Learned estimates of DFT results for real and hypothetical materials:

We ran ML-r²SCAN+rVV10 on amorphous La83Ba13Hf4 oxide (remark: a learned potential made the glass) and found that its Young's modulus is 69 GPa.
We ran ML-r²SCAN with HSE06 band edges on Zn vacancy in ZnInAsS (R3m) (in the growth that favours it most) (remark: further charges may be stable) and found that its formation energy (EF = Eg/2) is 1.02 eV.
We ran ML-r²SCAN on CoIr8 (I4/mmm) and found that its shear modulus of elasticity is 215 GPa.
We ran ML-HSE on AcCuTh2N4 (P2_1) and found that its predicted VBM–CBM gap is 1.80 eV.
We ran ML-GW (G0W0 from r²SCAN) on BiO(CH4Li2)(CH4PO3Li2)(CH5PO3Li2)2(OH)2 (P1) and found that its predicted VBM–CBM gap is 6.70 eV.
We ran ML-r²SCAN+rVV10 on BL CrCS4 (remark: this method failed a lab check) and found that its work of separation W_sep is 0.267 J/m2.
When CoNiPoTeSe4 (C2/m) is calculated with ML-r²SCAN+rVV10, the shear modulus of elasticity is 23.2 GPa.
When Pmn2_1 Cu2HgSiS4(010) with a Cmcm AgCuS(010) overlayer is calculated with ML-r²SCAN+rVV10 (remark: this method failed a lab check), the W_sep is 0.46 J/m2.